Surrogate-model predictions for possibly hypothetical materials.

According to ML-HSE06, monoclinic GdY<sub>3</sub>As<sub>2</sub>P<sub>2</sub>O<sub>16</sub> (space group Cm) has a predicted band gap of 6.4 eV.
At the ML-HSE06 level, orthorhombic YNiO<sub>3</sub> (space group Imma) shows a predicted band gap of 0.0 eV.
At the ML-HSE06 level, monoclinic AgNb<sub>2</sub>Te<sub>4</sub> (space group P2<sub>1</sub>/c) shows a predicted band gap of 0.0 eV.
According to ML-HSE06, Cr2S2IBr (space group Pmm2) has a predicted band gap of 1.2 eV.
According to ML-HSE06, orthorhombic CsZnScF<sub>6</sub> (space group Imma) has a predicted band gap of 7.2 eV.
According to ML-HSE06, triclinic CsPuBr2F6 (space group P-1) has a predicted band gap of 1.7 eV.
According to ML-HSE06, orthorhombic CdSn<sub>2</sub>Ge<sub>2</sub>As<sub>6</sub>O<sub>24</sub> (space group I2<sub>1</sub>2<sub>1</sub>2<sub>1</sub>) has a predicted band gap of 4.1 eV.
At the ML-PBE0 level, triclinic BaBrF<sub>5</sub> (space group P-1) shows a predicted band gap of 6.2 eV.
According to ML-G0W0 with spin-orbit coupling, tetragonal Sc<sub>2</sub>NbVIr<sub>4</sub>Sb<sub>4</sub> (space group I-4) has a predicted band gap of 0.9 eV.
According to ML-HSE06, orthorhombic Mg(IO<sub>3</sub>)F (space group P2<sub>1</sub>2<sub>1</sub>2<sub>1</sub>) has a predicted band gap of 5.6 eV.
At the ML-HSE06 with spin-orbit coupling level, rhombohedral RbTiMnTe<sub>2</sub>Se<sub>4</sub> (space group R-3m) shows a predicted band gap of 0.0 eV.
According to ML-DD-r2SCANH with spin-orbit coupling, triclinic Zn<sub>4</sub>InCu<sub>6</sub>GeO<sub>13</sub> (space group P-1) has a predicted band gap of 2.1 eV.
At the ML-HSE06 level, tetragonal MgGaAlSnSb<sub>4</sub> (space group I-4) shows a predicted band gap of 1.0 eV.
At the ML-HSE06 level, tetragonal Sc<sub>2</sub>AsS (space group I4<sub>1</sub>/amd) shows a predicted band gap of 0.0 eV.
According to ML-HSE06, Cu2SnGeAs4 (space group Pmm2) has a predicted band gap of 0.0 eV.
At the ML-HSE06 level, triclinic Tm<sub>2</sub>GeTe<sub>4</sub> (space group P-1) (remark: 4f levels left out) shows a predicted band gap of 1.1 eV.
At the ML-HSE06 with spin-orbit coupling level, triclinic MgCd<sub>2</sub>SiSn<sub>2</sub>As<sub>6</sub> (space group P-1) shows a predicted band gap of 0.8 eV.
According to ML-HSE06, RbNb3VF11 (space group Pnma) has a predicted band gap of 1.8 eV.
According to ML-HSE06, Ba12H2BrN6Cl3 (space group Cmcm) has a predicted band gap of 1.7 eV.
At the ML-HSE06+D3 level, tetragonal AlAgTeSe (space group I-42d) shows a predicted band gap of 2.2 eV.
At the ML-GW (G0W0@r2SCAN) level, VP2O6 (space group P4/m) shows a predicted band gap of 4.6 eV.
According to ML-HSE06, tetragonal C<sub>6</sub>H<sub>12</sub>BNO<sub>6</sub> (space group P-4m2) has a predicted band gap of 6.7 eV.
At the ML-HSE06 level, monoclinic KNaCdCl<sub>4</sub> (space group P2<sub>1</sub>/m) shows a predicted band gap of 5.2 eV.
According to ML-HSE06, ZrRuPbO6 (space group P-31m) has a predicted band gap of 0.9 eV.
At the ML-HSE06 level, orthorhombic NaMn<sub>2</sub>V<sub>4</sub>O<sub>10</sub> (space group Pca2<sub>1</sub>) shows a predicted band gap of 1.6 eV.
At the ML-GW (G0W0@r2SCAN) level, Sr3Gd4O9 (space group R3) shows a predicted band gap of 5.3 eV.
At the ML-HSE06 level, monoclinic C<sub>4</sub>H<sub>7</sub>CdIN<sub>2</sub>OS<sub>2</sub> (space group P2<sub>1</sub>/c) shows a predicted band gap of 4.5 eV.
According to ML-HSE06, ZnAl2GeAs4 (space group I-42m) has a predicted band gap of 1.6 eV.
At the ML-HSEsol level, triclinic Mg<sub>3</sub>Be<sub>8</sub>SnTe<sub>12</sub> (space group P1) shows a predicted band gap of 1.2 eV.
According to ML-HSE06, monoclinic Ag<sub>2</sub>BeSiO<sub>4</sub> (space group Cc) has a predicted band gap of 2.5 eV.
At the ML-G0W0 with spin-orbit coupling level, orthorhombic In<sub>2</sub>Si<sub>4</sub>PO (space group P2<sub>1</sub>2<sub>1</sub>2<sub>1</sub>) shows a predicted band gap of 1.0 eV.
At the ML-HSE06 level, tetragonal Ra<sub>2</sub>TcF<sub>8</sub> (space group I-4) shows a predicted band gap of 4.3 eV.